Values estimated by a neural network for possibly hypothetical materials.

We ran ML-DFT (r2SCAN) on La2 O11 Rb4 (10-2) [P2_1/c, monoclinic] and found that its ionization potential is 3.38 eV.